Machine-learning estimates, not calculations

Q: What does estimated r2SCAN give for As_i in charge state -1 in zinc-blende ZnSe?
A: The migration barrier is 0.65 eV.